A machine-learned model estimated all of the following values to approximate the stated functional; they are not calculations or measurements. Some random noise has been added.

What does ML-estimated r2SCAN give for the best-site segregation energy of the Al_i defect at the interface of TiCr2 on Si(111) (remark: an idealized interface)? -2.0 eV.
We consider the interface between Cu(111) and rhombohedral MoB2-type MoB2(10-14) containing an amount of Cl equivalent to 1/3 ML (remark: this method has passed no lab check, and failed one on pairs that react), for which the ML-estimated r2SCAN+rVV10 relaxed work of separation (impurity left on the energetically preferred surface) is 0.81 J/m².
Within the ML-estimated HSE06 approximation, the pair binding energy for the Hf_i defect adjacent to Br at a site normally held by O in cuprite Cu2O (remark: all defects neutral) takes the value about 0.7 eV.
ML-estimated HSE06 | a single Zr interstitial with Nb at an interstitial site as its nearest neighbour in ZnSe (remark: all defects neutral) | pairwise binding energy | about 1.8 eV
The ML-estimated HSE06 result for the binding energy (energy released when two neutral defects form a neutral pair) of the 1NN complex of Sn occupying one Si site with the F_i defect in SiC (F-43m) is about 1.27 eV.
The entry for silicon with substitutional Cd sitting right next to the B interstitial records the ML-estimated HSE06 neutral binding energy (referenced to the two isolated neutral defects, positive if pairing is favoured) as 2.39 eV.
The ML-estimated r2SCAN relaxed separation work (lower of the values for leaving the impurity on the film or on the substrate) for the Al(001)/rock salt-type LiF(001) junction incorporating 14.1 atoms/nm² of F (remark: not checked against measurements) is about 0.5 J/m2.
Here the film-substrate work of separation (including relaxation, with the impurity remaining on the surface where it is more stable) for Bi(0001) in contact with MnP-type PtSi(111) across an interface containing Al at a coverage of 1.86 ML (remark: not checked against measurements) is given by ML-estimated r2SCAN as 0.68 J/m2.
The short answer is that the ML-estimated HSE06 total binding energy (fully separated minus clustered, neutral charge states throughout) for a cluster of one Zn and two Be substituted next to a vacancy in germanium is about 2.3 eV.
The ML-estimated HSE06 number for the defect-pair binding energy of a single F atom replacing Ge with the As-on-Ge substitution as its nearest neighbour in SiGe (remark: all defects neutral) is 1.2 eV.
